Surrogate-model predictions for real and hypothetical materials (not first-principles results)

1. CaNiAl3 (I4mm, tetragonal): ML-DFT-r2SCAN mean interband ε2 from 800 to 2500 nm 32.7
2. NbSi (Cmmm, orthorhombic): ML-DFT-r2SCAN mean interband ε2 from 800 to 2500 nm 34.2
3. Pr3Pt4As2 (C2/m, monoclinic): ML-DFT-r2SCAN mean interband ε2 from 800 to 2500 nm 26.3
4. Sc6Cd3Ni2Ge7 (Immm, orthorhombic): ML-DFT-r2SCAN mean interband ε2 from 800 to 2500 nm 27.9
5. Tm2FeCoSb4 (Pmmn, orthorhombic): ML-r²SCAN+rVV10 mean interband ε2 from 800 to 2500 nm 32.2
6. ScNb3Ru4 (Pmmm, orthorhombic): ML-DFT-r2SCAN mean interband ε2 from 800 to 2500 nm 36.0
7. HfZnB (P31m, trigonal): ML-DFT-r2SCAN mean interband ε2 from 800 to 2500 nm 23.1
8. PtAgGa (P4/nmm): ML-DFT-r2SCAN mean interband ε2 from 800 to 2500 nm 32.5
9. LaYZn4Ga7Bi (P4/mmm): ML-DFT-r2SCAN mean interband ε2 from 800 to 2500 nm 67.1
10. Sr2AuGa3In4 (P-4m2, tetragonal): ML-DFT-r2SCAN mean interband ε2 from 800 to 2500 nm 28.1
11. CaMg2Ni (Cmcm, orthorhombic): ML-DFT-r2SCAN mean interband ε2 from 800 to 2500 nm 32.6
12. Dy4CrGa12 (Im-3m, cubic): ML-DFT-r2SCAN mean interband ε2 from 800 to 2500 nm 53.0
13. Co3PaGa3 (R-3m, rhombohedral): ML-DFT-r2SCAN mean interband ε2 from 800 to 2500 nm 36.7
14. SrAg3Bi3 (Pmmn, orthorhombic): ML-DFT-r2SCAN mean interband ε2 from 800 to 2500 nm 29.6
15. Ru3GeFe (I4/mcm): ML-DFT-r2SCAN mean interband ε2 from 800 to 2500 nm 60.0
16. BaAg3Sn4 (P4/mmm): ML-DFT-r2SCAN mean interband ε2 from 800 to 2500 nm 39.7